Surrogate-model predictions

Q: What does estimated r2SCAN+rVV10 give for Si2CN4 (100) [Aea2] with a GaO2H (100) [Pnma] overlayer?
A: The work of separation is 1.4 J/m².

Task: estimate the estimated r2SCAN+rVV10 result for R-3c Fe2O3(0001) on R-3c TeO3(0001).
Answer: work of separation 2.1 J/m²